Compound  Theory  Remark  Formation energy [eV/atom]
amorphous Si$_{15.1}$P$_{8.9}$Nb$_{6.8}$O$_{69.3}$  ML-r²SCAN+rVV10  a learned potential made the glass  -2.7
amorphous Al47Hf44Si9 oxynitride with 50% N  ML-r²SCAN+rVV10  a learned potential made the glass  -2.4
amorphous Ga32Ge24Se44  ML-r²SCAN+rVV10  a learned potential made the glass  -0.3
amorphous CuNiZrSi (atomic ratio Cu:Ni:Zr:Si = 57:20:8:15)  ML-r²SCAN  a learned potential made the glass  -0.2
amorphous Hf81Sr19 oxide  ML-r²SCAN+rVV10  a learned potential made the glass  -3.7
amorphous Zr$_{26.6}$Hf$_{8.4}$O$_{54.5}$N$_{10.4}$  ML-r²SCAN+rVV10  a learned potential made the glass  -3.3
amorphous Hf$_{21.5}$Nb$_{7.4}$Ti$_{3.2}$O$_{67.9}$  ML-r²SCAN+rVV10  a learned potential made the glass  -3.5
amorphous Hf$_{24.7}$Si$_{7}$Ti$_{1.7}$O$_{66.7}$  ML-r²SCAN+rVV10  a learned potential made the glass  -3.5
amorphous Co67B33 oxide  ML-r²SCAN+rVV10  a learned potential made the glass  -1.9
amorphous Si$_{34.9}$La$_{7.1}$O$_{12.7}$N$_{45.2}$  ML-r²SCAN+rVV10  a learned potential made the glass  -1.6
amorphous WFeCuB (atomic ratio W:Fe:Cu:B = 49:25:7:19)  ML-r²SCAN  a learned potential made the glass  0.2
amorphous Co60Mg40 oxide  ML-r²SCAN+rVV10  a learned potential made the glass  -2.1
Ni–B–P glass (18 at.% Ni, 45 at.% B and 37 at.% P)  ML-r²SCAN  a learned potential made the glass  0.0
amorphous Zn63Sn23W14 oxide  ML-r²SCAN+rVV10  a learned potential made the glass  -1.8
amorphous Ga$_{20.4}$Sn$_{11.3}$In$_{6}$O$_{62.3}$  ML-r²SCAN+rVV10  a learned potential made the glass  -1.9
amorphous Nb$_{22.2}$Ti$_{7.4}$O$_{70.4}$  ML-r²SCAN+rVV10  a learned potential made the glass  -2.9